amorphous Mo46Zr44W10 was studied in ML-r2SCAN (remark: a learned potential made the glass), where its density ρ equals 8.94 g/cm3.

bilayer RhTeBr was studied in ML-r2SCAN+rVV10 (remark: this method failed a lab check), where its work of separation equals 0.287 J m⁻².